Neural-network predictions for real and hypothetical materials

Calculations on a film of β-Co(111) on HfS2(0001) with ML-r2SCAN+rVV10 with HSE06 band edges (remark: this method failed a lab check) yield a ΦBn of 0.24 eV. With ML-r2SCAN+rVV10 with HSE06 band edges, we obtain for Fm-3m TaC(100) on I41/a AgTcO4(001) (remark: this method failed a lab check) a ΦBn of 0.22 eV.